formula	functional	unrelaxed work of separation [J/m²]
monolayer PbI2 on W(110)	ML-r2SCAN+rVV10	2.02
Sn(101) contact to ML HfS2	ML-r2SCAN+rVV10	0.39
Ir(111) contact to ML WSSe (S side down)	ML-r2SCAN+rVV10	1.19
AuAl2(111) contact to ML TiS3	ML-r2SCAN+rVV10	1.66
Cu3Au(111) contact to ML GaSe	ML-r2SCAN+rVV10	0.56
Pd(110) contact to ML BiOCl	ML-r2SCAN+rVV10	0.83
IrO2(110) contact to ML α-In2Se3 (tetrahedral In down)	ML-r2SCAN+rVV10	1.08
VS2 contact to ML SnS2	ML-r2SCAN+rVV10	0.24
ZrN(100) contact to ML InSe	ML-r2SCAN+rVV10	1.70
monolayer SnO on Sn(101)	ML-r2SCAN+rVV10	0.34
NiAl(110) contact to ML GaSe	ML-r2SCAN+rVV10	0.32
NbC(100) contact to ML TiS3	ML-r2SCAN+rVV10	0.84
monolayer phosphorene on Cd(0001)	ML-r2SCAN+rVV10	0.54
Cd(10-10) contact to ML ZrSe2	ML-r2SCAN+rVV10	0.50
PtTe contact to ML SnO	ML-r2SCAN+rVV10	0.28
Bi(0001) contact to ML GeSe	ML-r2SCAN+rVV10	0.40
monolayer WSSe (Se side down) on Rh(100)	ML-r2SCAN+rVV10	1.38
Ag(100) contact to ML WS2	ML-r2SCAN+rVV10	0.68
Pd(100) contact to ML PtTe2	ML-r2SCAN+rVV10	2.06
As(01-12) contact to ML GaTe	ML-r2SCAN+rVV10	0.28
Re(10-10) contact to ML ZrNCl	ML-r2SCAN+rVV10	0.56
monolayer HfSe2 on Bi(01-12)	ML-r2SCAN+rVV10	0.34
monolayer HfSe2 on HfTe2	ML-r2SCAN+rVV10	0.23
PdBi2 contact to ML GeS	ML-r2SCAN+rVV10	0.40